Estimates for ideal, clean interfaces

a Re (10-10) (P6_3/mmc)/LuRh2 (111) (Fd-3m) junction was studied in estimated r2SCAN+rVV10, where its work of separation equals 4.6 J m-2.
a SrTiN2 (001) (P4/nmm)/Sb2S3 (100) (Pnma) junction was studied in estimated r2SCAN+rVV10, where its work of separation equals 0.6 J m-2.
Within estimated r2SCAN+rVV10, R-3m RbNdS2(10-11) on I4/mmm Bi2O2Se(103) is found to have a work of separation of 0.7 J m-2.
Within estimated r2SCAN+rVV10, P6/mmm TaB2(10-11) on Pmmn Cu3Ge(001) is found to have a work of separation of 2.4 J m-2.
a LaRu2 (111) (Fd-3m)/PaAs2 (001) (P4/nmm) junction was studied in estimated r2SCAN+rVV10, where its work of separation equals 2 J m-2.
a Nb3Te (100) (Pm-3n)/Sr (10-10) (P6_3/mmc) junction was studied in estimated r2SCAN+rVV10, where its work of separation equals 1.6 J m-2.
an IrO2 (100) (P4_2/mnm)/AgGaSe2 (101) (I-42d) junction was studied in estimated r2SCAN+rVV10 (remark: this method failed a lab check: work of separation), where its work of separation equals 1.4 J m-2.
a LaPb3 (100) (Pm-3m)/TaB2 (10-12) (P6/mmm) junction was studied in estimated r2SCAN+rVV10, where its work of separation equals 2.3 J m-2.
Within estimated r2SCAN+rVV10, Im-3m Nb(111) on I-42d CaGeN2(110) (remark: this method failed a lab check: work of separation) is found to have a work of separation of 3.1 J m-2.
Within estimated r2SCAN+rVV10, a NbIr3 (111) (Pm-3m)/YB2 (10-11) (P6/mmm) junction is found to have a work of separation of 3.9 J m-2.
Within estimated r2SCAN+rVV10, a Ga (111) (Cmce)/LaTe (100) (Fm-3m) junction is found to have a work of separation of 1.3 J m-2.
Within estimated r2SCAN+rVV10, P63/mmc Ru(10-10) on Pmmn Cu3Sn(001) is found to have a work of separation of 4.2 J m-2.
Within estimated r2SCAN+rVV10, a CuAl2 (211) (I4/mcm)/CdZnTe2 (100) (P-4m2) [zincblende (110)] junction (remark: this method failed a lab check: work of separation) is found to have a work of separation of 0.8 J m-2.
a Fe (110) (Im-3m)/Ti2AlN (0001) (P6_3/mmc) junction was studied in estimated r2SCAN+rVV10, where its work of separation equals 5.1 J m-2.
a LaMg (100) (Pm-3m)/PdHg (101) (P4/mmm) junction was studied in estimated r2SCAN+rVV10, where its work of separation equals 2.5 J m-2.
F-43m ZnSe(110) on Pnma La2TiO5(001) was studied in estimated r2SCAN+rVV10, where its work of separation equals 1.2 J m-2.
F-43m YNiSb(100) on P42/mnm MgF2(100) was studied in estimated r2SCAN+rVV10, where its work of separation equals 0.6 J m-2.
Within estimated r2SCAN+rVV10, a RhTe (10-10) (P6_3/mmc)/TaN (10-11) (P-6m2) junction is found to have a work of separation of 2.9 J m-2.
La (001)/YB-terminated YB2 (11−21) (aluminium diboride type) was studied in estimated r2SCAN+rVV10 (remark: this method has passed no lab check, and failed one on pairs that react), where its work of separation equals 2.3 J m-2.
a Cu (110) (Fm-3m)/Ag2BaSnSe4 (001) (I222) junction was studied in estimated r2SCAN+rVV10 (remark: this method failed a lab check: work of separation), where its work of separation equals 1.6 J m-2.
P63/mmc Pt2Si3(0001) on Pnma SrCaGe(100) was studied in estimated r2SCAN+rVV10 (remark: this method failed a lab check: work of separation), where its work of separation equals 1.8 J m-2.
P21/m PbTi3O7(100) on Cmc21 K2Se3(100) was studied in estimated r2SCAN+rVV10, where its work of separation equals 0.6 J m-2.
a Sc5Ge3 (0001) (P6_3/mcm)/ScPt (111) (Pm-3m) junction was studied in estimated r2SCAN+rVV10, where its work of separation equals 3.5 J m-2.
a Fe (110) (Im-3m)/SrMg2Sb2 (10-11) (P-3m1) junction was studied in estimated r2SCAN+rVV10 (remark: this method failed a lab check: work of separation), where its work of separation equals 1.5 J m-2.
Fm-3m TiC(100) on R-3m NaTlO2(10-14) was studied in estimated r2SCAN+rVV10 (remark: this method failed a lab check: work of separation), where its work of separation equals 0.8 J m-2.
an InP (110) (F-43m)/La2O2Te (103) (I4/mmm) junction was studied in estimated r2SCAN+rVV10, where its work of separation equals 0.7 J m-2.
a MoN (10-10) (P6_3mc)/Sr2Nb5O9 (001) (P4/mmm) junction was studied in estimated r2SCAN+rVV10, where its work of separation equals 2 J m-2.
an YCu5 (10-10) (P6/mmm)/Ti3Al (0001) (P6_3/mmc) junction was studied in estimated r2SCAN+rVV10, where its work of separation equals 3.3 J m-2.
a HfIr3 (110) (Pm-3m)/BaSiN2 (010) (Cmce) junction was studied in estimated r2SCAN+rVV10 (remark: this method failed a lab check: work of separation), where its work of separation equals 1.3 J m-2.
Within estimated r2SCAN+rVV10, a RuAl (111) (Pm-3m)/GeO2 (100) (P4_2/mnm) junction (remark: this method failed a lab check: work of separation) is found to have a work of separation of 2 J m-2.
Within estimated r2SCAN+rVV10, an Al (100) (Fm-3m)/YNi2 (111) (Fd-3m) junction is found to have a work of separation of 3.5 J m-2.
Within estimated r2SCAN+rVV10, Pm-3m TiRe(110) on Ia-3 Tm2O3(110) (remark: this method failed a lab check: work of separation) is found to have a work of separation of 2.3 J m-2.